Surrogate-model predictions

film of Ni(110) on Rh(111) | surrogate r²SCAN+rVV10 | work of separation 4.2 J/m²
film of BaAu$_2$P$_4$(001) on TiO$_2$(101) [I4$_1$/amd] | surrogate r²SCAN+rVV10 | work of separation 0.7 J/m²